Machine-learning estimates, not calculations

With estimated HSE06, we obtain for a H interstitial beside Ca replacing a Sn atom in rutile SnO2 an energy lowering upon pairing, Ca_Sn(0) + H_i(+1) → Ca_Sn–H_i(+1) of 0.83 eV.